Machine-learning estimates, not calculations

{"formula": "film of tetragonal Pt2Si(112) on hexagonal Ru(10-10)", "xc": "ML-predicted r2SCAN+rVV10", "ideal work of separation (W_sep) [J/m²]": 4.73}
{"formula": "film of tetragonal WB(001) on trigonal La2O3(01-11)", "xc": "ML-predicted r2SCAN+rVV10", "remark": "this method failed a lab check: work of separation", "ideal work of separation (W_sep) [J/m²]": 1.31}
{"formula": "film of tetragonal MnAl(001) on tetragonal BaNb4O6(001)", "xc": "ML-predicted r2SCAN+rVV10", "ideal work of separation (W_sep) [J/m²]": 1.86}
{"formula": "CuZn(110) on Sn-ended CaSnO3(010) (orthorhombic perovskite structure)", "xc": "ML-predicted r2SCAN+rVV10", "remark": "this method failed a lab check: a work of adhesion's change between two substrates", "separation work [J/m²]": 1.52}
{"formula": "film of cubic Pd(111) on hexagonal BaAgSb(10-10)", "xc": "ML-predicted r2SCAN+rVV10", "remark": "this method failed a lab check: work of separation", "ideal work of separation (W_sep) [J/m²]": 1.9}
{"formula": "film of cubic GeTe(100) on tetragonal AgAlSe2(101)", "xc": "ML-predicted r2SCAN+rVV10", "ideal work of separation (W_sep) [J/m²]": 0.42}
{"formula": "film of cubic V3Ge(110) on hexagonal Cd(0001)", "xc": "ML-predicted r2SCAN+rVV10", "ideal work of separation (W_sep) [J/m²]": 2.48}
{"formula": "R-3m Y2C(0001) on Cmcm HfGe2(001)", "xc": "ML-predicted r2SCAN+rVV10", "ideal work of separation (W_sep) [J/m²]": 2.44}
{"formula": "I4/mmm TaNi2(112) on Pm-3n Mo3Ge(100)", "xc": "ML-predicted r2SCAN+rVV10", "ideal work of separation (W_sep) [J/m²]": 4.82}
{"formula": "Pm-3m PrMg(110) on Cmcm YGe(111)", "xc": "ML-predicted r2SCAN+rVV10", "ideal work of separation (W_sep) [J/m²]": 1.74}
{"formula": "film of cubic Pt(100) on cubic LaTe(100)", "xc": "ML-predicted r2SCAN+rVV10", "ideal work of separation (W_sep) [J/m²]": 3.18}
{"formula": "film of hexagonal WC(10-10) on orthorhombic LaYO3(100)", "xc": "ML-predicted r2SCAN+rVV10", "remark": "this method failed a lab check: work of separation", "ideal work of separation (W_sep) [J/m²]": 1.71}
{"formula": "film of tetragonal Hf2Si(101) on cubic LiI(100)", "xc": "ML-predicted r2SCAN+rVV10", "remark": "this method failed a lab check: work of separation", "ideal work of separation (W_sep) [J/m²]": 0.86}
{"formula": "Pm-3m MgAg(110) on I4/mcm KInTe2(100)", "xc": "ML-predicted r2SCAN+rVV10", "remark": "this method failed a lab check: work of separation", "ideal work of separation (W_sep) [J/m²]": 0.67}
{"formula": "Sr(111) on B-ended YB2(0001) (aluminium diboride structure)", "xc": "ML-predicted r2SCAN+rVV10", "remark": "this method has passed no lab check, and failed one on pairs that react", "separation work [J/m²]": 3.23}
{"formula": "film of tetragonal AlInAs2(001) [zincblende (100)] on orthorhombic Sr3Sn2O7(100)", "xc": "ML-predicted r2SCAN+rVV10", "ideal work of separation (W_sep) [J/m²]": 1.01}
{"formula": "film of rhombohedral CaSnO3(01-12) on tetragonal RbN3(112)", "xc": "ML-predicted r2SCAN+rVV10", "ideal work of separation (W_sep) [J/m²]": 0.69}
{"formula": "film of tetragonal TaNi2(110) on tetragonal MnAl(001)", "xc": "ML-predicted r2SCAN+rVV10", "ideal work of separation (W_sep) [J/m²]": 4.2}
{"formula": "film of cubic Au(111) on orthorhombic PdGe(101)", "xc": "ML-predicted r2SCAN+rVV10", "ideal work of separation (W_sep) [J/m²]": 2.28}
{"formula": "film of hexagonal Ru(10-10) on cubic HfRu(110)", "xc": "ML-predicted r2SCAN+rVV10", "ideal work of separation (W_sep) [J/m²]": 5.3}
{"formula": "film of hexagonal PtSn(10-11) on hexagonal TaSi2(10-10)", "xc": "ML-predicted r2SCAN+rVV10", "ideal work of separation (W_sep) [J/m²]": 3.36}
{"formula": "film of trigonal ZrSe2(0001) on rhombohedral Cs2O(0001)", "xc": "ML-predicted r2SCAN+rVV10", "ideal work of separation (W_sep) [J/m²]": 0.49}
{"formula": "Pm-3m TmIn3(110) on F-43m InSb(110)", "xc": "ML-predicted r2SCAN+rVV10", "remark": "this method failed a lab check: work of separation", "ideal work of separation (W_sep) [J/m²]": 1.38}
{"formula": "Pm-3m ThTe(110) on P4mm BaTiO3(100)", "xc": "ML-predicted r2SCAN+rVV10", "remark": "this method failed a lab check: work of separation", "ideal work of separation (W_sep) [J/m²]": 2.49}
{"formula": "P4/mmm NbIr(100) on P63/mmc BN(0001)", "xc": "ML-predicted r2SCAN+rVV10", "remark": "this method failed a lab check: work of separation", "ideal work of separation (W_sep) [J/m²]": 0.89}
{"formula": "Pb(111)/baddeleyite-type HfO2(−111) stack", "xc": "ML-predicted r2SCAN+rVV10", "remark": "this method failed a lab check: a work of adhesion's change between two substrates", "separation work [J/m²]": 0.51}
{"formula": "film of cubic SrHg(110) on cubic Mo3Al2C(110)", "xc": "ML-predicted r2SCAN+rVV10", "ideal work of separation (W_sep) [J/m²]": 2.14}
{"formula": "Pm-3m FeNi3(100) on I4/mcm Cr5B3(001)", "xc": "ML-predicted r2SCAN+rVV10", "ideal work of separation (W_sep) [J/m²]": 6.47}
{"formula": "Pnma NaMgF3(101) on Fd-3m La2Sn2O7(100)", "xc": "ML-predicted r2SCAN+rVV10", "ideal work of separation (W_sep) [J/m²]": 0.94}
{"formula": "film of trigonal BaMg2P2(10-11) on hexagonal LaSeF(10-10)", "xc": "ML-predicted r2SCAN+rVV10", "ideal work of separation (W_sep) [J/m²]": 0.62}
{"formula": "film of orthorhombic MgGeN2(100) on monoclinic ZnSiO3(110)", "xc": "ML-predicted r2SCAN+rVV10", "ideal work of separation (W_sep) [J/m²]": 1.62}
{"formula": "film of tetragonal CuInTe2(110) on orthorhombic BaCeO3(001)", "xc": "ML-predicted r2SCAN+rVV10", "ideal work of separation (W_sep) [J/m²]": 1.04}